Nb3Cr3N (Fd-3m), (111) surface; ML-RPBE; RPBE-calculated hydrogen adsorption energy ΔE_H*: -1.05 eV
YSiSbO₆ (P312, no. 149), (2-1-12) surface; an ML model of the study of adsorption in HSE06 (starting from r²SCAN's structures); energy of adsorption of NH₃ from the Heyd–Scuseria–Ernzerhof (HSE06) functional: -1.59 eV
Li₂LaZn₂Si₂ (R-3m, no. 166), (01-15) surface; an ML model of the study of adsorption in HSE06+D4 (starting from r²SCAN's structures); HSE06-D4 adsorption energy of CO: -0.98 eV
Sc4BN2 (P4mm), (110) surface; an ML model of the study of adsorption in HSE06 (starting from r²SCAN+rVV10's structures); H adsorption energy (HSE06): -1.25 eV